Estimated by a model fitted to DFT

Task: estimate the estimated r2SCAN result for Ti atom at an interstitial site with charge +1 in HfO2 (Pca21) (polar orthorhombic).
Answer: hopping barrier for long-range diffusion 2.71 eV